Output of a DFT surrogate for possibly hypothetical materials (not simulated directly):

| Compound | Space group | System | Method | Remark | Result |
|---|---|---|---|---|---|
| Pm-3m TlCl(110) on P63/mmc SrCuAs(0001) | - | - | ML-r2SCAN+rVV10 with HSE06 band edges | - | valence band offset ΔE_v (positive if lower in SrCuAs) -2.68 eV |
| HgCd2SeS2 | Cmc21 | (110) surface, from the bulk band edges | ML-HSE | - | ionization potential 6.31 eV |
| Y2S | C2 | - | ML-r²SCAN | - | formation energy -1.48 eV per atom |
| Sn4Au3NiSr2 | P-4m2 | - | ML-r²SCAN | - | formation energy -0.53 eV per atom |
| Pt5RhMn2 | Pbam | interstitial rhodium diffusion, path: the easiest | ML-r2SCAN on a learned potential's paths | - | E_m 0.73 eV |
| CaSrBaSeO6 | F-43m | calculated at 300 K | ML-r²SCAN | - | lattice thermal conductivity κ_l in the absence of isotopic disorder 2.09 W/(m·K) |
| IrZn3HoCa4 | C2/m | - | ML-r²SCAN | - | formation energy -0.32 eV per atom |
| RbMo6Te7 | R-3 | - | ML-HSE | - | estimated band gap 0.00 eV |
| Hg2S | Cmcm | (1 0 0) surface plane | ML-r2SCAN+D4 | - | ionization potential 5.61 eV |
| Li5TaO5 | C2/m | Cl on O's site | ML-r2SCAN with HSE06 band edges | further charges may be stable | E(0/+) - E_VBM 4.59 eV |
| Ti2Pd on β-Ga2O3(001) | - | - | ML-r2SCAN with HSE06 band edges | this method failed a lab check | electron barrier height -0.11 eV |
| ordered Ta0.5Nb0.5CoSn | Cmce | - | ML-r²SCAN | - | hole effective mass m_h* 1.53 m₀ |